LiI (100) (Fm-3m)/Sr (10-11) (P6_3/mmc) junction by ML-r2SCAN+rVV10 (remark: this method failed a lab check) → work of separation W_sep 0.54 J m⁻²
P4/mbm Mo3B2(100) on Pbcn CaNb2O6(100) by ML-r2SCAN+rVV10 (remark: this method failed a lab check) → work of separation W_sep 1.69 J m⁻²
PbCl2 (100) (Pnma)/BaZrO3 (110) (Pm-3m) junction by ML-r2SCAN+rVV10 (remark: this method failed a lab check) → work of separation W_sep 1.15 J m⁻²
HfH2 (101) (I4/mmm)/Nb2GaC (0001) (P6_3/mmc) junction by ML-r2SCAN+rVV10 (remark: this method failed a lab check) → work of separation W_sep 3.61 J m⁻²
P-1 HfZrO4(001) [baddeleyite (001)] on P-421m BaSe3(001) by ML-r2SCAN+rVV10 (remark: this method failed a lab check) → work of separation W_sep 0.75 J m⁻²
ZrSe2 (0001) (P-3m1)/Sr2In2O5 (100) (Ima2) junction by ML-r2SCAN+rVV10 (remark: this method failed a lab check) → work of separation W_sep 0.88 J m⁻²
P-6c2 BaTiSi3O9(11-20) on P42/nmc HfO2(100), fit 2 by ML-r2SCAN+rVV10 (remark: this method failed a lab check) → work of separation W_sep 1.64 J m⁻²
Ag3Sn (100) (Pmmn)/Zr2N2S (10-10) (P6_3/mmc) junction by ML-r2SCAN+rVV10 (remark: this method failed a lab check) → work of separation W_sep 0.84 J m⁻²
CaSnO3 (001) (Pnma)/LiNbO2 (0001) (P6_3/mmc) junction by ML-r2SCAN+rVV10 (remark: this method failed a lab check) → work of separation W_sep 1.07 J m⁻²
NdSe (100) (Fm-3m)/Mg2NF (001) (I4_1/amd) junction by ML-r2SCAN+rVV10 (remark: this method failed a lab check) → work of separation W_sep 0.67 J m⁻²
Ba3P2O8 (0001) (R-3m)/Ta3S2 (010) (Aem2) junction by ML-r2SCAN+rVV10 (remark: this method failed a lab check) → work of separation W_sep 0.29 J m⁻²
Hf5Te4 (110) (I4/m)/ZnTiO3 (0001) (R-3) junction by ML-r2SCAN+rVV10 (remark: this method failed a lab check) → work of separation W_sep 1.15 J m⁻²